Neural-network predictions for known or invented materials (not calculations):

Ca2Hf15ScN18 (I4/m) by ML-r²SCAN -> formation enthalpy -1.92 eV atom⁻¹
La2YMg3Ru2Pt (Amm2) by ML-r²SCAN -> formation enthalpy -0.45 eV atom⁻¹
CsFeSe2 (Aea2) by ML-r²SCAN -> formation enthalpy -0.96 eV atom⁻¹
YSn4 (I4/m) by ML-r²SCAN -> formation enthalpy -0.25 eV atom⁻¹